According to ML-r2SCAN, FeLiGe [P2$_{1}$/m] has an estimated E$_{g}$ of 0.0 eV. At the ML-r²SCAN+rVV10 level, K3Sc4Se8 [P63/mmc] shows an estimated E$_{g}$ of 0.0 eV.